| Formula | Symmetry | Method | Result |
|---|---|---|---|
| Mg13Sc2Ga3Ag2Pd4 | Pbam | ML-r2SCAN meta-GGA | Drude plasma energy ħΩ_p 3.7 eV |
| hexagonal Hf₃Au₂PdZn₃ | P6̄2m, no. 189 | ML-r2SCAN meta-GGA | Drude plasma energy ħΩ_p 3.4 eV |
| tetragonal Zr₃SiB₁₆Mo₃ | P4/mmm, no. 123 | ML-r2SCAN meta-GGA | Drude plasma energy ħΩ_p 4.5 eV |
| hexagonal La₆YScNi₈ | P6̄m2, no. 187 | ML-r2SCAN meta-GGA | Drude plasma energy ħΩ_p 2.9 eV |
| LaSn2 | I41/amd | ML-r2SCAN meta-GGA | Drude plasma energy ħΩ_p 3.8 eV |
| Sr2PdPt2 | C2/c | ML-r2SCAN meta-GGA | Drude plasma energy ħΩ_p 2.6 eV |
| monoclinic MgNi₃Sn₄Rh | C2/m, no. 12 | ML-r2SCAN meta-GGA | Drude plasma energy ħΩ_p 4.4 eV |
| monoclinic NbNi₂B₂C | Pm, no. 6 | ML-r2SCAN meta-GGA | Drude plasma energy ħΩ_p 4.1 eV |
| Ta2Nb2Rh | I4/mmm | ML-r2SCAN meta-GGA | Drude plasma energy ħΩ_p 4.9 eV |
| tetragonal Sc₂Rh₄InGe₃ | P4̄m2, no. 115 | ML-r2SCAN meta-GGA | Drude plasma energy ħΩ_p 3.8 eV |
| tetragonal Ni₂AuAl₂ | P4/mbm, no. 127 | ML-r2SCAN meta-GGA | Drude plasma energy ħΩ_p 5.1 eV |
| tetragonal Ta₂NbRu | P4/mmm, no. 123 | ML-r2SCAN meta-GGA | Drude plasma energy ħΩ_p 5.5 eV |
| tetragonal Fe₃Pd₂ | P4/mmm, no. 123 | ML-r2SCAN meta-GGA | Drude plasma energy ħΩ_p 6.3 eV |
| Ti2HgCdB3 | P-3m1 | ML-r2SCAN+rVV10 | Drude plasma energy ħΩ_p 3.9 eV |
| LiAg2Zn | Fm-3m | ML-r2SCAN meta-GGA | Drude plasma energy ħΩ_p 8.7 eV |
| orthorhombic Ti₃CrIr₂ | Cmmm, no. 65 | ML-r2SCAN meta-GGA | Drude plasma energy ħΩ_p 3.1 eV |
| monoclinic Ca₈Cu₂Au | Cm, no. 8 | ML-r2SCAN meta-GGA | Drude plasma energy ħΩ_p 2.6 eV |
| tetragonal Sr₂MgIn₃Ge₄ | P4̄m2, no. 115 | ML-r2SCAN meta-GGA | Drude plasma energy ħΩ_p 4.9 eV |
| tetragonal Pt₁₂In₃Ge | P4/mmm, no. 123 | ML-r2SCAN meta-GGA | Drude plasma energy ħΩ_p 3.4 eV |
| monoclinic Ba₂La₂Co₄O₁₁ | P2/m, no. 10 | ML-r2SCAN+U | Drude plasma energy ħΩ_p 2.0 eV |
| tetragonal ordered La₅Ta₀.₇₅Nb₀.₂₅ | I4/mmm, no. 139 | ML-r2SCAN meta-GGA | Drude plasma energy ħΩ_p 2.4 eV |
| rhombohedral CaYMgIn | R3̄m, no. 166 | ML-r2SCAN meta-GGA | Drude plasma energy ħΩ_p 2.6 eV |
| triclinic Yb₉Mg₂PbO₃ | P1̄, no. 2 | ML-r2SCAN meta-GGA | Drude plasma energy ħΩ_p 1.3 eV |
| LiLa10VP2Se10 | I4/mmm | ML-r2SCAN, from the Fermi surface | ⟨ħω_p⟩ 2.3 eV |